Estimates from a network trained on simulations for known or invented materials (not simulated directly):

ML-r2SCAN run on BaCu2SnSeS3 (P1) finished: Debye temperature = 226 K
ML-r2SCAN+rVV10 run on Ag6TaVS8 (P-4m2) finished: vibrational free energy (100 K) = 28.2 meV/atom
ML-r2SCAN+rVV10 run on Cmcm La3TaO7(110) on P42/nmc Zn3P2(101) finished: interface dipole = -1.99 eV
ML-r2SCAN+U run on BaLaCoTaO6 (P-1) finished: distance to the next conduction band of its spin = 0.08 eV